Hf4Zn7 (P-3) was studied in ML-r²SCAN, where its interband ε2 (1.5 eV) equals 29.2.
BaY6 (P63/mmc) was studied in ML-r²SCAN, where its interband ε2 (1.5 eV) equals 21.7.
Within ML-r2SCAN+rVV10, AlSb4TeSe7 (P-3m1) is found to have an interband ε2 (1.5 eV) of 11.1.
Within ML-r²SCAN, tetragonal SrZnPdGa2 (P4/nmm, #129) is found to have an interband ε2 (1.5 eV) of 23.4.